Surrogate-model predictions

2H-MoS2 (P63/mmc), Ni on Mo's site next to interstitial Cl | ML-predicted HSE06 | binding energy Eb for (Ni_Mo-Cl_i)^{0} from Ni_Mo^{-1} + Cl_i^{+1} (isolated defects minus complex): 1.16 eV